Output of a DFT surrogate for materials that may not exist:

[ML-r2SCAN] Sr2H3Cl (space group P-3m1, trigonal): hole effective mass = 0.41 m0
[ML-r2SCAN] Zn16Al15SbO16N16 (space group Cm): hole effective mass = 2.76 m0
[ML-r2SCAN+rVV10] SrAgBr2Cl (space group P21): hole effective mass = 1.86 m0
[ML-r2SCAN] Ba4Ir2PdWO12 (space group C2/c, monoclinic): hole effective mass = 4.2 m0
[ML-r2SCAN] Cs2Ta4O11 (space group Imma, orthorhombic): hole effective mass = 4.5 m0
[ML-r2SCAN+rVV10, averaged at 300 K] SrCr2Se4 (space group Pnma, orthorhombic): ⟨m_h*⟩ = 1.09 m0
[ML-r2SCAN+rVV10] Na4ScY3S8 (space group R-3m, rhombohedral): hole effective mass = 0.99 m0
[ML-r2SCAN] Hf3SnO8 (space group Pmmm, orthorhombic): hole effective mass = 1.94 m0
[ML-r2SCAN+rVV10] SeS2 (space group C2): hole effective mass = 0.92 m0
[ML-r2SCAN] Bi6ThO12 (space group P1, triclinic): hole effective mass = 3.9 m0
[ML-r2SCAN+U] CsCrCdBr5 (space group P2/m, monoclinic): hole effective mass = 7.1 m0